# Surrogate-model predictions for possibly hypothetical materials (not calculations)

| Formula | Method | Remark | n-type barrier height [eV] |
|---|---|---|---|
| silicon(110) covered by YZn, with interfacial H | ML-r2SCAN with HSE06 band edges | this method failed a lab check | 0.33 |
| silicon(110) covered by MgRh | ML-r2SCAN with HSE06 band edges | this method failed a lab check | 0.58 |
| Pd3Sn on AlGaN2(0001) | ML-r2SCAN with HSE06 band edges | this method failed a lab check | 1.90 |
| PtCoO2 on 4H-SiC(0001) | ML-r2SCAN with HSE06 band edges | this method failed a lab check | 1.83 |
| YNi3 on GaN(10-10) | ML-r2SCAN with HSE06 band edges | this method failed a lab check | 1.18 |
| AlGaSb2(110) covered by VAu2 | ML-r2SCAN with HSE06 band edges | this method failed a lab check | 0.53 |
| Pd2Si on SiGe(110) | ML-r2SCAN with HSE06 band edges | this method failed a lab check | 0.74 |
| zinc oxide (000-1) covered by Au3Cu | ML-r2SCAN with HSE06 band edges | this method failed a lab check | 0.94 |
| LaGa2 on N-terminated diamond(111) | ML-r2SCAN with HSE06 band edges | this method failed a lab check | 0.99 |
| Ga2AsSb(001) covered by Zr2Ni | ML-r2SCAN with HSE06 band edges | this method failed a lab check | 0.04 |
| 3C-SiC(001) covered by ScRh | ML-r2SCAN with HSE06 band edges | this method failed a lab check | 0.45 |
| silicon(001) covered by dicobalt silicide, with interfacial B | ML-r2SCAN with HSE06 band edges | this method failed a lab check | 0.64 |
| AlGaN2(0001) covered by TiCu | ML-r2SCAN with HSE06 band edges | this method failed a lab check | 1.20 |
| LaRh3 on Ge(111) | ML-r2SCAN with HSE06 band edges | this method failed a lab check | 0.60 |
| gallium nitride (10-10) covered by Ti3Ir | ML-r2SCAN with HSE06 band edges | this method failed a lab check | 0.69 |
| germanium(111) covered by Rh2Sn | ML-r2SCAN with HSE06 band edges | this method failed a lab check | 0.68 |